Surrogate-model predictions

{"formula": "Nb5B6 (010) on NaBr (100)", "xc": "estimated r2SCAN+rVV10", "remark": "this method failed a lab check: work of separation", "separation work [J/m²]": 0.63}
{"formula": "Ga (010)–C-terminated WC (0001) interface", "xc": "estimated r2SCAN+rVV10", "remark": "this method has passed no lab check, and failed one on pairs that react", "ideal work of separation (W_sep) [J/m²]": 3.62}
{"formula": "Ti2N (210) on Ru (10-10)", "xc": "estimated r2SCAN+rVV10", "separation work [J/m²]": 4.96}
{"formula": "Be(0001) on Ta-ended TaB2(0001) (aluminium diboride structure)", "xc": "estimated r2SCAN+rVV10", "remark": "this method has passed no lab check, and failed one on pairs that react", "ideal work of separation (W_sep) [J/m²]": 4.52}